Approximate values: calculated results with some random noise added.

The approximate DFT (r2SCAN) number for the transition level above valence band (-2/-3) of a vacant Ga site paired with a Zn atom occupying a Ga lattice site (Va_Ga–Zn_Ga) in gallium(III) antimonide (GaSb) is about -0.03 eV.
The migration barrier (within the (0 0 1) plane) that approximate hybrid DFT (HSE06) assigns to migration of the Zn interstitial in rhombohedral yttrium oxide fluoride (R-3m, #166, 2+ charge state) is about 2.18 eV.
For reference, the approximate DFT (r2SCAN) activation energy of diffusion for Al migration by the vacancy mechanism in Nb (Im-3m, bcc, on Nb's site, paired with a vacancy of Nb) is about 2.33 eV.
Our approximate r²SCAN+rVV10 with HSE06 band edges estimate of the electron barrier from the lower sheet into the upper for a vertical GeI2/HfNBr heterostructure of monolayers is 0.94 eV.
The approximate r²SCAN+rVV10 with HSE06 band edges functional places the hole barrier from the lower sheet into the upper for a vertical MoSeTe/PtTeSe heterostructure of monolayers (remark: this method failed a lab check: barrier for holes) at about -0.69 eV.
Property: segregation energy (from the interior of Si); system: an interstitial O atom at the GaP-on-Si(001) interface (0.84×10¹⁴/cm²); approximate DFT (r2SCAN) value: -0.14 eV.
Applied to migration of the Mg interstitial in ordered zinc-blende Si0.5Ge0.5 (F-43m, #216, 2+ charge state), approximate hybrid DFT (HSE06) gives the migration barrier (in all three dimensions) as 1.1 eV.
